Machine-learning estimates, not calculations

## β-Ga2O3 (C2/m), In on Ga's site next to interstitial Li
estimated hybrid DFT (HSE06) results
pairing energy (In_Ga⁰ + Li_i⁺ ⇌ (In_Ga–Li_i)⁺, positive if bound): 0.03 eV

## monoclinic IGZO (P2/m), Fe atom occupying a Zn lattice site adjacent to a B atom occupying a Zn lattice site, an ordered alloy
ML-predicted hybrid DFT (HSE06) results
pairing energy (B_Zn⁺ + Fe_Zn⁰ ⇌ (B_Zn–Fe_Zn)⁺, positive if bound): 0.19 eV

## monoclinic hafnium oxide, N interstitial adjacent to a F interstitial
ML-hybrid DFT (HSE06) results
pairing energy (F_i⁻ + N_i²⁺ ⇌ (F_i–N_i)⁺, positive if bound): 1.26 eV

## 3C-silicon carbide, Se atom occupying a Si lattice site adjacent to a C antisite on the Si site
ML-predicted hybrid DFT (HSE06) results
pairing energy (Fermi energy at the conduction band edge, positive if bound): 0.45 eV

## zincite (zinc oxide), Mo atom occupying a Zn lattice site adjacent to a Cl atom occupying an O lattice site
ML-predicted hybrid DFT (HSE06) results
pairing energy (Cl_O⁺ + Mo_Zn³⁺ ⇌ (Cl_O–Mo_Zn)⁴⁺, positive if bound): -1.76 eV

## wurtzite aluminum nitride (P63mc), Li atom occupying an Al lattice site adjacent to a Cl atom occupying a N lattice site
ML-estimated hybrid DFT (HSE06) results
pairing energy (Cl_N²⁺ + Li_Al⁰ ⇌ (Cl_N–Li_Al)²⁺, positive if bound): 1.44 eV

## 2H-tungsten disulfide (P63/mmc), Na atom occupying a W lattice site adjacent to an As atom occupying a W lattice site
surrogate hybrid DFT (HSE06) results
pairing energy (neutral pair from neutral constituents, positive if bound): 0.72 eV

## diamond-cubic germanium (Fd-3m), substitutional Ga impurity adjacent to a substitutional Cd impurity
ML-hybrid DFT (HSE06) results
pairing energy (neutral pair from neutral constituents, positive if bound): -0.01 eV

## rutile GeO2 (P42/mnm), Si on Ge's site next to interstitial vanadium (V, which isn't a vacancy)
ML-hybrid DFT (HSE06) results
pairing energy (Si_Ge⁰ + vanadium_i²⁺ ⇌ (Si_Ge–vanadium_i)²⁺, positive if bound): 0.23 eV

## c-silicon, Mn interstitial adjacent to a substitutional Al impurity
estimated hybrid DFT (HSE06) results
pairing energy (Al_Si⁻ + Mn_i⁺ ⇌ (Al_Si–Mn_i)⁰, positive if bound): 0.73 eV

## cubic boron nitride (F-43m), Cu interstitial adjacent to a Sn atom occupying a B lattice site
estimated hybrid DFT (HSE06) results
pairing energy (Sn_B⁺ + Cu_i⁻ ⇌ (Sn_B–Cu_i)⁰, positive if bound): 2.18 eV

## hexagonal gallium nitride, Nb atom occupying a Ga lattice site adjacent to a Na atom occupying a Ga lattice site
ML-estimated hybrid DFT (HSE06) results
pairing energy (Na_Ga⁻ + Nb_Ga²⁺ ⇌ (Na_Ga–Nb_Ga)⁺, positive if bound): 1.46 eV

## sapphire (alumina), Zn atom occupying an Al lattice site adjacent to a Sb atom occupying an Al lattice site
estimated hybrid DFT (HSE06) results
pairing energy (Sb_Al²⁺ + Zn_Al⁰ ⇌ (Sb_Al–Zn_Al)²⁺, positive if bound): 0.2 eV

## zinc-blende InP (F-43m), As on In's site next to Sn on In's site
ML-predicted hybrid DFT (HSE06) results
pairing energy (neutral pair from neutral constituents, positive if bound): 0.14 eV

## CuAu-type InGaAs2, Re atom occupying a Ga lattice site adjacent to a Mn atom occupying a Ga lattice site, an ordered alloy
ML-estimated hybrid DFT (HSE06) results
pairing energy (neutral pair from neutral constituents, positive if bound): 0.75 eV

## bixbyite In2O3 (Ia-3), Mo on In's site next to interstitial H
ML-estimated hybrid DFT (HSE06) results
pairing energy (Mo_In⁺ + H_i⁺ + e⁻ ⇌ (Mo_In–H_i)⁺, positive if bound): -0.28 eV

## cubic scandium oxide, S atom occupying an O lattice site adjacent to an In atom occupying a Sc lattice site
ML-hybrid DFT (HSE06) results
pairing energy (neutral pair from neutral constituents, positive if bound): 0.44 eV

## quartz (silica) (P3221), Na interstitial adjacent to a H interstitial
ML-hybrid DFT (HSE06) results
pairing energy (neutral pair from neutral constituents, positive if bound): 4.47 eV

## rutile tin dioxide (P42/mnm), Sn vacancy adjacent to a Sr atom occupying a Sn lattice site
estimated hybrid DFT (HSE06) results
pairing energy (Sr_Sn⁺ + V_Sn⁰ ⇌ (Sr_Sn–V_Sn)⁺, positive if bound): 3.18 eV

## cubic diamond (carbon), O interstitial adjacent to a substitutional Al impurity
ML-hybrid DFT (HSE06) results
pairing energy (Al_C⁻ + O_i²⁻ ⇌ (Al_C–O_i)³⁻, positive if bound): 0.01 eV

## zinc-blende GaAs (F-43m), interstitial F next to interstitial Na
ML-hybrid DFT (HSE06) results
pairing energy (neutral pair from neutral constituents, positive if bound): 1.78 eV

## zinc-blende cadmium telluride (F-43m), Mn interstitial adjacent to a Li atom occupying a Cd lattice site
surrogate hybrid DFT (HSE06) results
pairing energy (Fermi energy at the conduction band edge, positive if bound): 0.31 eV

## 2H-molybdenum disulfide (P63/mmc), Si atom occupying a Mo lattice site adjacent to an As atom occupying a Mo lattice site
estimated hybrid DFT (HSE06) results
pairing energy (Fermi energy at the conduction band edge, positive if bound): -0.57 eV

## beta-silicon nitride, vanadium interstitial adjacent to an Al atom occupying a Si lattice site
ML-predicted hybrid DFT (HSE06) results
pairing energy (Al_Si⁰ + vanadium_i²⁺ ⇌ (Al_Si–vanadium_i)²⁺, positive if bound): 0.97 eV